Estimates for ideal, clean interfaces

Formula	Method	Remark	Result
Fd-3m HfW2(111) on P63/mmc Ti2GaN(0001)	ML-predicted r2SCAN+rVV10	-	ideal work of separation (W_sep) 6.15 J m⁻²
Pnma TiSi(001) on R-3m RbLaO2(0001)	ML-predicted r2SCAN+rVV10	this method failed a lab check: work of separation	ideal work of separation (W_sep) 0.49 J m⁻²
TaN(10-10) [P-62m]/Li(110) [Im-3m]	ML-predicted r2SCAN+rVV10	-	ideal work of separation (W_sep) 2.98 J m⁻²
Ag(111) [Fm-3m]/Ge2ON2(100) [Cmc21]	ML-predicted r2SCAN+rVV10	this method failed a lab check: work of separation	ideal work of separation (W_sep) 2.1 J m⁻²
Ta3B2(111) [P4/mbm]/Ti2O(01-11) [P-3m1]	ML-predicted r2SCAN+rVV10	-	ideal work of separation (W_sep) 4.44 J m⁻²
AuSn(0001) [P63/mmc]/BaO2H2(001) [P21/c]	ML-predicted r2SCAN+rVV10	this method failed a lab check: work of separation	ideal work of separation (W_sep) 0.56 J m⁻²
Pm-3m HoTl(111) on C2/c ZnSiO3(100)	ML-predicted r2SCAN+rVV10	this method failed a lab check: work of separation	ideal work of separation (W_sep) 2.9 J m⁻²
FeSn(0001) [P6/mmm]/LuS(100) [Fm-3m]	ML-predicted r2SCAN+rVV10	-	ideal work of separation (W_sep) 1.85 J m⁻²
F-43m GaP(111)B on Fd-3m Ge(111)	ML-predicted r2SCAN+rVV10	-	ideal work of separation (W_sep) 1.82 J m⁻²
Sn(110) [I41/amd]/Ru5Si3(010) [Pbam]	ML-predicted r2SCAN+rVV10	-	ideal work of separation (W_sep) 2.89 J m⁻²
Tl(0001) on TiAl-ended Ti3AlC(001) (antiperovskite structure)	ML-predicted r2SCAN+rVV10	this method has passed no lab check, and failed one on pairs that react	separation work 1.62 J m⁻²
SrTl(100) [Pm-3m]/Ag2ZnSnS4(001) [I-42m]	ML-predicted r2SCAN+rVV10	this method failed a lab check: work of separation	ideal work of separation (W_sep) 2.5 J m⁻²